Learned estimates of DFT results for real and hypothetical materials:

* rhombohedral Ba₃Pu₂In₈As₂Rh₇ (space group R3m): ML-DFT (r2SCAN) Poisson's ratio 0.335